Estimates for ideal, clean interfaces

At the surrogate r²SCAN+rVV10 level, cubic carbon(100)/cubic calcium oxide (100) shows a W_sep of 0.8 J m-2.
According to surrogate r²SCAN+rVV10, orthorhombic CaAg(111)/cubic PdCu3(100) has a W_sep of 2.5 J m-2.
At the surrogate r²SCAN+rVV10 level, orthorhombic platinum silicide (100)/orthorhombic V3B4(110) shows a W_sep of 3.3 J m-2.
According to surrogate r²SCAN+rVV10, cubic TbMg(111)/hexagonal tantalum digermanide (10-11) has a W_sep of 2.8 J m-2.
According to surrogate r²SCAN+rVV10, hexagonal beryllium oxide (0001)B/rhombohedral KLaTe2(0001) has a W_sep of 0.4 J m-2.
At the surrogate r²SCAN+rVV10 level, P-3m1 Ba3MgNb2O9(01-11) on Pa-3 PtAs2(110) shows a W_sep of 0.8 J m-2.
At the surrogate r²SCAN+rVV10 level, P4mm PbTiO3(100) on P4/nmm NdOBr(001) shows a W_sep of 0.5 J m-2.
According to surrogate r²SCAN+rVV10, Pm-3m Ti3AlC(100) on I4/mcm Hf2Si(001) has a W_sep of 4.1 J m-2.